KCoBr4 in I4122
functional: ML-r2SCAN+U+rVV10 shifted to the HSE06 gap
n∞: 1.91

Li3CeU2Se6 in C2/m, at 300 K
functional: ML-r2SCAN meta-GGA
Cv-weighted anharmonic phonon linewidth as % of frequency: 3.60